# Properties predicted by machine learning for possibly hypothetical materials (not simulated directly)

| Compound | Symmetry | Theory | Result |
|---|---|---|---|
| Ti6CuAs | Pm-3 | ML-DFT (r2SCAN) | density 5.60 g/cm3 |
| ordered Al1.5In1.5Hf | Immm | ML-DFT (r2SCAN) | maximum Drude plasma frequency 5.17 eV |
| BiSbO2 | Pm | ML-r²SCAN+U+rVV10 | total magnetic moment per atom 0.000 μB per atom |
| hexagonal C(0001)/TiIr3(110) interface, lattice match 3 | - | ML-r²SCAN+rVV10 | contact potential Vc -0.42 eV |